Properties predicted by machine learning for materials that may not exist (not simulated directly).

compound, space group, method, absorptive part of the interband relative permittivity at 1.5 eV
Ga2 In2 O1, P4/mbm, ML-DFT-r2SCAN, 35
Al1 Ga1 Ni1 Pd1, P4mm, ML-DFT-r2SCAN, 3.9
Mg5 Sc1 Sn3 W1 Zn6, P21/m, ML-DFT-r2SCAN, 30
Pd6 Si1 Sr2, C2/m, ML-DFT-r2SCAN, 21
Ba2 In1 Sb3, Imm2, ML-r2SCAN+rVV10, 11
Ga7 La2 Rh1, P4mm, ML-DFT-r2SCAN, 33
Au2 Ba1 Dy2 Si2, R-3m, ML-r2SCAN+rVV10, 16
ScNiZn2, P4/mmm, ML-DFT-r2SCAN, 18
SrMnP2, P4/nmm, ML-r2SCAN+rVV10, 7
Au1 Ni9 Sc1 Sn1 Zr3, P1, ML-DFT-r2SCAN, 34
K2 Nb3 Se6, Amm2, ML-DFT-r2SCAN, 2.0
Al3 Cu2 In15 Pd20, Pnnm, ML-DFT-r2SCAN, 12
Cu1 Fe4 W1, F-43m, ML-DFT-r2SCAN, 36
Ca1 Co2 Ga1 Ge2 Y1, P4/mmm, ML-DFT-r2SCAN, 20
Co1 Ru3, I-4m2, ML-DFT-r2SCAN, 64
Y5Pb3Bi, P63/mcm, ML-DFT-r2SCAN, 22
TaW2N5, P3, ML-DFT-r2SCAN, 8
Ir5 Rh1 Zr6, I4/mmm, ML-DFT-r2SCAN, 19
Hf1 Pd12 Y3, P4/mmm, ML-DFT-r2SCAN, 6.0
Sr2La4In3GaRh11, Pmma, ML-DFT-r2SCAN, 25
SrTiRhP2, I-4m2, ML-DFT-r2SCAN, 12
Ag4 Ca2 Ga3, Cmce, ML-DFT-r2SCAN, 24
Hf1 N5 Y4, I-43d, ML-r2SCAN+rVV10, 0.9
Ir1 Mg2 Pt1, Pmn21, ML-DFT-r2SCAN, 25
Co3 Sc1, Pm-3m, ML-DFT-r2SCAN, 36
Ga12 La3 Rh1 Sr8, Imm2, ML-DFT-r2SCAN, 25
Au9 Pt3 Sr1, C2/m, ML-DFT-r2SCAN, 22
Ga1 Pd1 Sb1, P21/c, ML-DFT-r2SCAN, 28
SrZn2GaSi, I4mm, ML-DFT-r2SCAN, 14
Y3Hf2Mg3Al8In8, I-4m2, ML-DFT-r2SCAN, 38
Au2 Ba4 Mo1, I4/mmm, ML-DFT-r2SCAN, 15
Al2 Ca1 Sb2, P21/m, ML-r2SCAN+rVV10, 5.8